Surrogate-model predictions

ML-r2SCAN+rVV10 gives ScGe(111) (Cmcm) on a Nb(100) (Im-3m) substrate an ideal work of separation (W_sep) of 2.88 J/m2. ML-r2SCAN+rVV10 predicts that HoHg(100) (Pm-3m) on a W(110) (Pm-3n) substrate has an ideal work of separation (W_sep) of 3.74 J/m2.